Machine-learning estimates, not calculations

Q: What does ML-predicted HSE06 hybrid DFT give for La on Si's site next to Si on O's site in Si2N2O in Cmc21?
A: The association energy (La_Si^-1 + Si_O^0 -> (La_Si–Si_O)^-1, positive if bound) is 0.94 eV.

Task: estimate the ML-estimated HSE06 hybrid DFT result for the vanadium interstitial paired with a substitutional O impurity at the N site in beta-trisilicon tetranitride in P6_3/m (remark: shallow levels aren't counted).
Answer: acceptor level (0/-1) above E_v 3.92 eV

Task: estimate the surrogate HSE06 hybrid DFT result for the Sr-Mo pair (Sr_Hf–Mo_Hf) in polar orthorhombic hafnium dioxide in Pca2_1 (remark: shallow levels aren't counted).
Answer: transition level (-3/-4) above E_v 5.46 eV

Task: estimate the ML-estimated HSE06 hybrid DFT result for the Cl-Al pair (Cl_i–Al_C) in cubic diamond (carbon) (remark: shallow levels aren't counted).
Answer: donor level (+1/0) above E_v 0.53 eV

Q: What does estimated HSE06 hybrid DFT give for the Ga-Be pair (Ga_Te–Be_Cd) in zinc-blende cadmium(II) telluride (remark: shallow levels aren't counted)?
A: The transition level (+3/+1) above E_v is 0.13 eV.

Task: estimate the ML-estimated r2SCAN meta-GGA result for Zn_i migration in wurtzite gallium(III) nitride (q = 0).
Answer: migration barrier 0.84 eV

Q: What does ML-predicted HSE06 hybrid DFT give for the Mn-B pair (Mn_i–B_Ge) in diamond-cubic germanium?
A: The association energy (B_Ge^-1 + Mn_i^+2 -> (B_Ge–Mn_i)^+1, positive if bound) is 0.7 eV.

Task: estimate the estimated HSE06 hybrid DFT result for Ag on Si's site next to a vacancy of Si in diamond cubic Si in Fd-3m.
Answer: association energy (Ag_Si^0 + V_Si^-1 -> (Ag_Si–V_Si)^-1, positive if bound) 3.33 eV

Task: estimate the estimated HSE06 hybrid DFT result for the Bi-As pair (Bi_Si–As_C) in 4H-carborundum in P6_3mc.
Answer: association energy (As_C^+1 + Bi_Si^+1 -> (As_C–Bi_Si)^+2, positive if bound) -0.71 eV

Task: estimate the ML-predicted HSE06 hybrid DFT result for the Ni-Ag pair (Ni_Ga–Ag_Ga) in monoclinic gallia (remark: shallow levels aren't counted).
Answer: acceptor level (0/-1) above E_v 1.57 eV

Task: estimate the surrogate HSE06 hybrid DFT result for the vacancy-Zn pair (V_Zr–Zn_Zr) in baddeleyite (zirconium oxide).
Answer: association energy (neutral defects, positive if bound) 1.23 eV

Q: What does estimated HSE06 hybrid DFT give for the Sn-As pair (Sn_Al–As_O) in alpha-aluminium oxide in R-3c?
A: The association energy (As_O^+3 + Sn_Al^+1 -> (As_O–Sn_Al)^+4, positive if bound) is -0.86 eV.

Task: estimate the ML-HSE06 hybrid DFT result for the Te-Al pair (Te_O–Al_In) in c-indium sesquioxide.
Answer: association energy (Al_In^0 + Te_O^+2 -> (Al_In–Te_O)^+2, positive if bound) 1.05 eV

Task: estimate the surrogate r2SCAN meta-GGA result for Si_i migration in zinc-blende ZnS (q = 0).
Answer: migration barrier 0.8 eV

Q: What does ML-HSE06 hybrid DFT give for Sn on Y's site next to interstitial H in cubic Y2O3 in Ia-3?
A: The association energy (Sn_Y^-1 + H_i^-1 -> (Sn_Y–H_i)^-2, positive if bound) is 0 eV.

Q: What does ML-HSE06 hybrid DFT give for Nb on Al's site next to Sr on Al's site in rhombohedral LaAlO3 in R-3c (remark: shallow levels aren't counted)?
A: The double donor level (+2/+1) below E_c is 4.81 eV.

Q: What does ML-HSE06 hybrid DFT give for Na on Al's site next to interstitial O in wurtzite AlN in P63mc?
A: The association energy (neutral defects, positive if bound) is 1.43 eV.

Task: estimate the estimated HSE06 hybrid DFT result for In on Si's site next to P on Zr's site in ZrSiO4 in I41/amd.
Answer: association energy (neutral defects, positive if bound) 5.3 eV

Q: What does ML-r2SCAN meta-GGA give for diffusion of Be-site Fe via Be vacancies in wurtzite beryllia (q = -3)?
A: The migration barrier is 2.03 eV.

Task: estimate the estimated HSE06 hybrid DFT result for the Na-B pair (Na_Hf–B_Si) in zircon-type hafnium orthosilicate.
Answer: association energy (B_Si^-1 + Na_Hf^-2 -> (B_Si–Na_Hf)^-3, positive if bound) 0.23 eV

Task: estimate the ML-predicted HSE06 hybrid DFT result for the Si-C pair (Si_Sn–C_O) in rutile stannic oxide in P4_2/mnm.
Answer: association energy (C_O^+4 + Si_Sn^0 -> (C_O–Si_Sn)^+4, positive if bound) 1.99 eV

Task: estimate the ML-HSE06 hybrid DFT result for B on In's site next to Li on Zn's site in InGaZnO4 in P2/m (an ordered alloy) (remark: shallow levels aren't counted).
Answer: donor level (+1/0) above E_v 0.41 eV

Task: estimate the estimated HSE06 hybrid DFT result for the C-Al pair (C_Ge–Al_Ge) in alpha-quartz germanium oxide.
Answer: association energy (E_F at midgap, positive if bound) 0.21 eV

Task: estimate the ML-predicted HSE06 hybrid DFT result for Al on Ga's site next to interstitial N in zinc-blende GaAs in F-43m.
Answer: association energy (Al_Ga^0 + N_i^+1 -> (Al_Ga–N_i)^+1, positive if bound) 0.33 eV

Task: estimate the estimated HSE06 hybrid DFT result for Sb on Mo's site next to a vacancy of Mo in 2H-MoS2 in P63/mmc.
Answer: association energy (Sb_Mo^-1 + V_Mo^-2 -> (Sb_Mo–V_Mo)^-3, positive if bound) -0.37 eV

Q: What does ML-predicted HSE06 hybrid DFT give for the Y-S pair (Y_In–S_P) in zinc-blende indium(III) phosphide?
A: The association energy (S_P^+1 + Y_In^0 -> (S_P–Y_In)^+1, positive if bound) is 0.15 eV.

Task: estimate the ML-r2SCAN meta-GGA result for Se_i migration in zinc-blende boron nitride (q = +2).
Answer: migration barrier 2.95 eV

Task: estimate the ML-predicted HSE06 hybrid DFT result for the vacancy-C pair (V_Sb–C_Sb) in cubic gallium(III) antimonide.
Answer: association energy (neutral defects, positive if bound) 0.95 eV

Task: estimate the ML-HSE06 hybrid DFT result for the K-Hf pair (K_La–Hf_La) in hexagonal lanthanum(III) oxide in P-3m1 (remark: shallow levels aren't counted).
Answer: transition level (+1/-1) below E_c 4.19 eV

Q: What does ML-predicted HSE06 hybrid DFT give for the Sr-In pair (Sr_Zr–In_Hf) in hafnium zirconate in Pc (ordered alloy) (remark: shallow levels aren't counted)?
A: The acceptor level (0/-1) below E_c is 4.73 eV.

Task: estimate the ML-estimated HSE06 hybrid DFT result for the vanadium interstitial paired with a substitutional Zr impurity at the Cu site in dicopper oxide in Pn-3m.
Answer: association energy (Zr_Cu^+1 + vanadium_i^0 -> (Zr_Cu–vanadium_i)^+1, positive if bound) 0.97 eV